# Output of a DFT surrogate for possibly hypothetical materials (not simulated directly)

ML-r2SCAN+rVV10 gives a film of PdCoO₂(0001) on CuAu₃(111) (remark: this method failed a lab check) a work of separation of 3.9 J/m².

ML-r2SCAN+rVV10 predicts that a film of Cs₂HgO₂(001) on Sr₃Ti₂O₇(001) (remark: this method failed a lab check) has a work of separation of 0.4 J/m².